Rough figures, taken from calculations and perturbed at random

At the approximate HSE06 level, the Ti(Al)–F(O) complex in α-Al2O3 [R-3c, #167] shows a transition level above valence band (+2/+1) of 3.6 eV.
At the approximate HSE06 level, the Si(N)–Mg(Si) complex in β-N4Si3 [P63/m, #176] shows a transition level above valence band (-1/-2) of 3.84 eV.
At the approximate HSE06 level, the Va(O)–W(Hf) complex in monoclinic ordered Hf0.5Zr0.5O2 [Pc, #7] (an ordered alloy) (remark: some electrons of W_Hf–v_O(-4) may be the host's own; some electrons of W_Hf(-3) may be the host's own) shows a binding energy (positive if they attract) (W_Hf(-3) + v_O(-1) → W_Hf–v_O(-4)) of 1.42 eV.
According to approximate r2SCAN, diffusion of interstitial boron in cubic O3Sc2 [Ia-3, #206] (bixbyite, 3+ charge state) has a migration barrier (in all three dimensions) of 2.19 eV.
According to approximate HSE06, the H(i)–Ca(Ga) complex in wurtzite GaN [P63mc, #186] has a binding energy (positive if they attract) (Ca_Ga(-1) + H_i(+1) → Ca_Ga–H_i(0)) of 2.02 eV.
According to approximate HSE06, B on C's site next to B on C's site in 3C-SiC [F-43m] has a transition level above valence band (-1/-2) of 1.65 eV.
According to approximate HSE06, the Si(Ge)–N(O) complex in alpha-quartz GeO2 [P3121, #152] has a binding energy (positive if they attract) (N_O(+1) + Si_Ge(0) → N_O–Si_Ge(+1)) of -0.35 eV.
At the approximate HSE06 level, W on In's site next to Zn on Ga's site in InGaZnO4 [P2/m] (an ordered alloy) shows a transition level above valence band (+2/+1) of 2.44 eV.
At the approximate HSE06 level, the Va(O)–Ti(Zr) complex in monoclinic O2Zr shows a binding energy (positive if they attract) (Ti_Zr(-1) + v_O(+1) → Ti_Zr–v_O(0)) of 0.61 eV.
According to approximate HSE06, Al on C's site next to Si on C's site in C [Fd-3m] has a binding energy (positive if they attract) (Fermi level at the conduction band's bottom) of -3.54 eV.
According to approximate HSE06, the N(O)–Ba(Hf) complex in monoclinic HfO2 has a transition level above valence band (-1/-3) of 2.68 eV.
At the approximate HSE06 level, Cu migration by the interstitial mechanism in SrTiO3 [I4/mcm] (tetragonal, charge +2, unpaired electrons: 1) shows a migration barrier (in all three dimensions) of 1.95 eV.
According to approximate HSE06, the Na(i)–N(O) complex in low quartz (O2Si) has a binding energy (positive if they attract) (N_O(-1) + Na_i(+1) → N_O–Na_i(0)) of 1.19 eV.
According to approximate HSE06, the Te(Si)–Pt(Si) complex in c-Si has a binding energy (positive if they attract) (Fermi level at the valence band's top) of 0.28 eV.
According to approximate HSE06, the Va(As)–Be(Ga) complex in zinc-blende AsGa (remark: the host may rearrange around Be_Ga–v_As(-2)) has a transition level above valence band (0/-2) of 1.13 eV.
At the approximate r2SCAN level, Ag migration by the interstitial mechanism in HfSiO4 [I41/amd] (zircon-type, charge 0, unpaired electrons: 1) shows a migration barrier (along [0 0 1]) of 0.03 eV.
At the approximate HSE06 level, the Li(Zn)–Ga(Zn) complex in wurtzite OZn [P63mc, #186] (remark: a level of Li_Zn(0) may be missing; Li_Zn probably holds its hole too weakly here) shows a binding energy (positive if they attract) (between neutral defects) of 3.27 eV.
According to approximate HSE06, the Si(B)–Mg(B) complex in h-BN has a transition level above valence band (+2/+1) of -0.33 eV.
At the approximate HSE06 level, the Va(As)–Te(As) complex in zinc-blende AlAs (remark: Te_As–v_As can rearrange into a lower defect) shows a binding energy (positive if they attract) (Fermi level at the valence band's top) of -0.81 eV.
According to approximate HSE06, the Ga(Ti)–Ga(Ti) complex in rutile O2Ti (remark: sensitive to the host's soft mode; Ga_Ti–Ga_Ti can rearrange into a lower defect) has a binding energy (positive if they attract) (Ga_Ti(-1) + Ga_Ti(-1) → Ga_Ti–Ga_Ti(-2)) of -0.31 eV.